Crystal	Space group	System	Method	Remark	Result
non-crystalline Al0.52Ca0.25Si0.23O1.49	-	-	ML-r2SCAN+rVV10	a learned potential made the glass	density 2.8 g/cm³
orthorhombic GdRhIn2 (170)	Cmcm, No. 63	-	ML-RPBE	-	adsorption energy of CH3 by RPBE 0.8 eV
Tl(0001) on LaInO3(001) (orthorhombic perovskite structure)	-	-	ML-r2SCAN+rVV10	this method failed a lab check	work of separation 0.7 J/m²
non-crystalline Ti0.44Zr0.29Al0.27O1.86	-	-	ML-DFT (r2SCAN)	a learned potential made the glass	static dielectric constant 21
non-crystalline P0.63Zr0.37O2.31	-	-	ML-r2SCAN+rVV10	a learned potential made the glass	density 3.4 g/cm³
monoclinic Sr2Ta3As3O14	C2, No. 5	-	ML-DFT (r2SCAN)	-	mean lattice thermal conductivity with one isotope of each element at 300 K by the Boltzmann equation in r2SCAN 1.6 W/(m K)
orthorhombic Ba3GeTe4	Pmn21, No. 31	-	ML-hybrid DFT (HSE06)	-	estimated band gap 2.3 eV
Sr3SiO(010)/IrP3(110) interface, coincidence cell 2	-	-	ML-r2SCAN+rVV10	this method failed a lab check	work of separation 2.0 J/m²
non-crystalline silicon yttrium aluminum titanium oxynitride (Y/(Si+Y+Al+Ti) = 0.18, Al/(Si+Y+Al+Ti) = 0.17, Ti/(Si+Y+Al+Ti) = 0.11, N/(N+O) = 0.36)	-	-	ML-DFT (r2SCAN)	a learned potential made the glass	estimated gap with tail states 2.3 eV
Cu3Au(111) on a WO3(001) (monoclinic tungsten trioxide structure) substrate	-	-	ML-r2SCAN+rVV10 with HSE06 band edges	-	electron barrier 0.3 eV
BL ScAgP2Se6	-	-	ML-r2SCAN+rVV10	this method failed a lab check	work of separation 0.25 J/m²
rhombohedral Bi6SeO12	R-3, No. 148	C substitutional on O	ML-r2SCAN with HSE06 band edges	further charges may be stable	transition level above valence band (0/-1) 2.1 eV